Estimated by a model fitted to DFT

ThTe (111)/Ge (111) interface by surrogate r²SCAN+rVV10 (remark: this method failed a lab check: work of separation) -> work of separation 2.53 J/m²
ScNi2 (111)/CaCd2P2 (0001) interface by surrogate r²SCAN+rVV10 (remark: this method failed a lab check: work of separation) -> work of separation 2.26 J/m²